Estimated by a model fitted to DFT

Calculations on Zr on Mo's site next to interstitial N in 2H-MoS2 (P63/mmc) with ML-estimated hybrid DFT (HSE06) yield a binding energy of the complex for Zr_Mo²⁻ + N_i⁺ + h⁺ -> (Zr_Mo–N_i)⁰ (positive if bound) of 1.36 eV.
With ML-estimated hybrid DFT (HSE06), we obtain for interstitial nickel (Ni_i) diffusion in SiC (P63mc) (4H, doubly positive) a migration barrier of 2.33 eV.
With ML-estimated hybrid DFT (HSE06), we obtain for the Ag_Hf–Co_i pair in ferroelectric orthorhombic HfO2 (remark: shallow levels aren't counted) a charge-state transition level (+/2+) referenced to the VBM of 1.09 eV.
With ML-predicted hybrid DFT (HSE06), we obtain for the Cl_O–Sn_Si pair in zircon (ZrSiO4) (remark: shallow levels aren't counted) a charge-state transition level (+/3+) referenced to the VBM of 0.16 eV.
With ML-hybrid DFT (HSE06), we obtain for S on O's site next to interstitial C in α-quartz SiO2 (P3221) (remark: shallow levels aren't counted) a charge-state transition level (-/0) referenced to the VBM of 5.71 eV.
With estimated hybrid DFT (HSE06), we obtain for the Be_i–C_i pair in InP a binding energy of the complex for Be_i²⁺ + C_i⁻ + e⁻ -> (Be_i–C_i)⁰ (positive if bound) of 2.13 eV.
Calculations on the C_O–Ni_Ga pair in beta-Ga2O3 with surrogate hybrid DFT (HSE06) yield a binding energy of the complex for C_O²⁺ + Ni_Ga⁻ -> (C_O–Ni_Ga)⁺ (positive if bound) of 1.63 eV.
With ML-estimated DFT (r2SCAN), we obtain for Hf migration by the interstitial mechanism in Ge (Fd-3m) (diamond-cubic, charge +1) a migration barrier of 1.83 eV.
With estimated hybrid DFT (HSE06), we obtain for C on Zr's site next to In on Zr's site in monoclinic ZrO2 (P21/c) a binding energy of the complex for E_F at midgap (positive if bound) of 0.4 eV.
With ML-predicted hybrid DFT (HSE06), we obtain for the Ge_Ga–Hf_Ga pair in GaAs a binding energy of the complex for Ge_Ga⁺ + Hf_Ga⁺ -> (Ge_Ga–Hf_Ga)²⁺ (positive if bound) of -0.27 eV.
With ML-estimated DFT (r2SCAN), we obtain for diffusion of oxygen-site iodine via oxygen vacancies in ZnO (singly positive) a migration barrier of 2.76 eV.
With estimated hybrid DFT (HSE06), we obtain for the Ag_Si–N_i pair in Si (remark: shallow levels aren't counted) a charge-state transition level (0/+) referenced to the VBM of 0.21 eV.
With ML-predicted hybrid DFT (HSE06), we obtain for Ti migration by the interstitial mechanism in Cu2O (Pn-3m) (cuprite, charge +2) a migration barrier of 0.72 eV.
Calculations on the Ta_Al–Mn_i pair in AlN with surrogate hybrid DFT (HSE06) yield a binding energy of the complex for Ta_Al²⁺ + Mn_i⁺ -> (Ta_Al–Mn_i)³⁺ (positive if bound) of -0.74 eV.
Calculations on the Li_W–K_i pair in 2H-WS2 (P63/mmc) with surrogate hybrid DFT (HSE06) yield a binding energy of the complex for Li_W⁻ + K_i⁺ -> (Li_W–K_i)⁰ (positive if bound) of 1.1 eV.
Calculations on the Br_P–Na_i pair in GaP with ML-estimated hybrid DFT (HSE06) (remark: shallow levels aren't counted) yield a charge-state transition level (2+/3+) under the CBM of 1.11 eV.